Moreover, Si₅Fe₆Mn₂ has an ML-estimated elastic constant C11 of 240 GPa.

Moreover, La₁.₈₄Ce₀.₁₆MnNiO₆Pb₀.₁ has an ML-estimated maximum zone-centre phonon frequency of 670 wavenumbers.

Moreover, Na2Ba0.02Ca0.98V4O12 has an ML-estimated dielectric constant of 7.3.

Moreover, SiGeMo has an ML-estimated shear modulus of 157 GPa.